Predictions of a model fitted to DFT for known or invented materials (not calculations):

formula	symmetry	theory	net magnetization [μB/atom]
SrPtGa₃	I4mm	ML-r2SCAN	0.000